ML-HSE06 + SOC gives an In$_{0.3125}$Al$_{0.625}$Ga$_{0.0625}$P/GaP$_{0.4375}$As$_{0.5625}$ heterostructure, (110) orientation, at the in-plane lattice constant of GaAs (remark: this method failed a lab check) an electron barrier from the first layer into the second of 0.07 eV.

ML-HSE06 + SOC predicts that an Al$_{0.125}$Ga$_{0.875}$As$_{0.75}$P$_{0.25}$/Ga$_{0.5625}$In$_{0.4375}$P heterostructure, (001) orientation, at the in-plane lattice constant of GaAs (remark: this method failed a lab check) has an electron barrier from the first layer into the second of -0.01 eV.